Surrogate-model predictions for possibly hypothetical materials:

[an ML model of a dielectric-dependent hybrid + spin-orbit coupling] BaZrO₃–Ba₀.₅Pb₀.₅Zr₀.₅Sn₀.₅O₃ heterointerface (substrate: Sr₀.₅Pb₀.₅Zr₀.₇₅Sn₀.₂₅O₃(001)) (remark: this method failed a lab check): band offset CBM(Ba₀.₅Pb₀.₅Zr₀.₅Sn₀.₅O₃) − CBM(BaZrO₃) = -0.14 eV
[ML-HSE06] ZnZrN₂ (P3m1), Si dopant on a Zr site (remark: further charges may be stable): donor level (+1/0) above Ev = 0.10 eV
[ML-r²SCAN] Ca7Zn3N2 (Cmmm): predicted band gap Eg = 0.00 eV
[ML-r²SCAN with HSE06's shift] a-Sb₃₃B₅₃Te₁₄ (remark: a learned potential made the glass; this method failed a lab check): predicted Tauc gap = 1.16 eV
[ML-r²SCAN] a-SiO₂/a-HfO₂ interface with Ba–Pa oxide interlayer (cation ratio 75:25) (remark: a learned potential made the glass; this method failed a lab check; the HfO2 is largely crystalline): Vth change = -1.038 V
[ML-r²SCAN+rVV10 with HSE06 band edges] R-3m TlErS2(0001) on Pnnm InS(010) (remark: 4f levels left out): band offset VBM(TlErS₂) − VBM(InS) = 1.93 eV
[ML-r²SCAN+rVV10] Pt₃Sn(111)–B-terminated Ta₂B(001) (CuAl2 type) interface (remark: this method failed a lab check): work of separation (WoS) = 3.90 J m-2
[ML-HSE06 + spin-orbit coupling] Ge/Al0.9375Ga0.0625As0.875Sb0.125 on GaAs(001) (remark: this method failed a lab check): band offset VBM(Ge) − VBM(Al₀.₉₃₇₅Ga₀.₀₆₂₅As₀.₈₇₅Sb₀.₁₂₅) = 0.90 eV
[an ML model of a learned potential] amorphous 49.4SiO₂–17.6Y₂O₃–32.9TiO₂ (mol%): density ρ = 3.70 g/cm^3
[an ML model of the study of a defect (r²SCAN+rVV10, against HSE06's band edges)] Bi2GeS4 (R-3m), interstitial H (remark: further charges may be stable): E_f(defect) at EF = (EV + EC)/2 for the most favorable chemical potentials = 0.70 eV
[ML-HSE06] SrMgIn₂O₅(1 0 0) surface (Pnma), from the bulk band edges: IP = 6.33 eV
[ML-r²SCAN] Sr₅N₄F(0 0 1) surface (Immm): WF = 2.23 eV
[ML-r²SCAN+U+rVV10] CoSn₂I₆ (P3̄1m) (remark: without LO-TO splitting): highest optical phonon frequency at Γ = 163 cm⁻¹
[ML-r²SCAN+rVV10] amorphous P71Ag21Ti8 oxide (remark: a learned potential made the glass): Young's modulus E = 53 GPa
[ML-r²SCAN] Zn₂NCl(1 0 0) surface (Pna2₁): E_surf = 0.68 J m-2
[ML-r²SCAN] Sc₃Pt₂In₃(213̄1) surface (P6̄2m): WF = 3.96 eV
[ML-DD-RSH-CAM with spin-orbit coupling] KSi₂Sb₃ (Cc): predicted band gap Eg = 0.83 eV
[ML-r²SCAN+U] MgNi₂Se₃S (Imm2): predicted band gap Eg = 0.00 eV
[ML-r²SCAN+rVV10] amorphous 94SiO₂–6CaO (mol%) (remark: a learned potential made the glass): density ρ = 2.28 g/cm^3
[ML-r²SCAN+rVV10] amorphous 71SiO₂–18.1Al₂O₃–11B₂O₃ (mol%) (remark: a learned potential made the glass): energy of formation ΔEf = -2.93 eV/atom
[ML-r²SCAN+rVV10 with HSE06 band edges] platinum disulfide (P3̄m1), F dopant on a S site, in the growth that favours it most (remark: further charges may be stable): defect formation enthalpy with the Fermi energy at midgap = 1.15 eV
[ML-r²SCAN] ScSi (Pnma), (302) surface: E_ads(F) from r2SCAN = -2.27 eV
[ML-r²SCAN] Cr₃Sn₇Ge₃C₆(1 0 1) surface (C2): WF = 4.41 eV
[ML-r²SCAN] NaFe₄As₁₂ (Im3̄): plasma frequency ωp = 1.36 eV
[ML-RPBE] ZrNbSi₂(1 0 0) surface (Pmn2₁): adsorption energy of atomic nitrogen at the GGA-RPBE level = -0.96 eV
[ML-r²SCAN] NaCaPd₆Ga₂B₂(0001) surface (P6/mmm): WF = 3.10 eV
[ML-r²SCAN+U] SrLa₂MnO₆ (C2/c), at 300 K: κL (isotopically pure) = 2.61 W/(m K)
[ML-r²SCAN] GaSi₂As (Pmn2₁): predicted band gap Eg = 0.85 eV
[ML-r²SCAN] Ti₆O₃N₂ (C2/m): ΔEf = -2.23 eV/atom
[ML-r²SCAN+rVV10 with HSE06 band edges] ML SnS supported on ZrC(100) (remark: this method failed a lab check): n-SBH = 1.19 eV
[ML-r²SCAN+rVV10 with HSE06 band edges] Li₂GaBS₄ (I4̄), Cr dopant on a Li site (remark: further charges may be stable): donor level (+1/0) above Ev = 2.07 eV
[an ML model of a learned potential] a-Al₀.₅₂Si₀.₄₈O₁.₀₀₁N₀.₄₉₃: density ρ = 2.80 g/cm^3